Task: estimate the ML-r2SCAN with HSE06 band edges result for the MoAl5/CdSe (10-10) interface (remark: this method failed a lab check).
Answer: Φ_Bn -0.25 eV

Q: What does ML-r2SCAN give for Te in dilute solid solution in elemental gallium (Ga) in I4/mmm?
A: The heat of solution with respect to the pure elemental solute is 0.86 eV.

Q: What does ML-r2SCAN+U give for trisodium orthovanadate (Na3VO4) in Pmn2_1?
A: The shear modulus G is 17.0 GPa.

Q: What does an ML model of the study of adsorption in HSE06 (starting from r2SCAN's structures) give for the (211) surface of Pd3Ga in P4/mbm?
A: The ΔE_ads(OH) at the HSE06 level is 0.30 eV.

Q: What does ML-r2SCAN+rVV10 give for YRbSeS(10-11) surface in R3m?
A: The surface energy γ is 0.64 J/m².

Q: What does ML-r2SCAN+rVV10 give for C2S3NO4F7 in P21?
A: The E_form is -1.25 eV atom⁻¹.

Q: What does ML-r2SCAN+rVV10 with HSE06 band edges give for hexagonal NbN (10-10) on a CaWO4 (101) substrate, lattice match 4 (remark: this method failed a lab check)?
A: The Φ_Bn is 3.37 eV.

Q: What does ML-r2SCAN give for Te in Cu at 400 K?
A: The grain-boundary segregation free energy ΔG_seg is -0.97 eV.